Surrogate-model predictions

[estimated HSE06] diamond cubic Si (space group Fd-3m), complex of sulfur on the silicon site and an extra, interstitial chromium atom (remark: shallow levels aren't counted): thermodynamic charge transition level (+1/0) from the valence band = 0.97 eV
[estimated HSE06] 4H-SiC (space group P63mc), As_Si-In_C complex (remark: shallow levels aren't counted): ε(+2/+1) above the valence band maximum = 0.46 eV
[estimated HSE06] rutile GeO2 (space group P42/mnm), K_Ge substitutional defect and P on the O sublattice side by side (remark: shallow levels aren't counted): ε(-2/-3) above the valence band maximum = 3.01 eV